Machine-learning estimates, not calculations

When the N_i-Ni_i pair in c-Si is calculated with surrogate HSE06, the binding energy associated with N_i(-1) + Ni_i(0) → N_i–Ni_i(-1) is 0.86 eV.

When a pair made of an In-on-Hf substitution and an interstitial vanadium atom in monoclinic hafnia (P2_1/c) is calculated with ML-estimated hybrid DFT (HSE06), the association energy (neutral defects, energy cost of separating the pair) is 3.99 eV.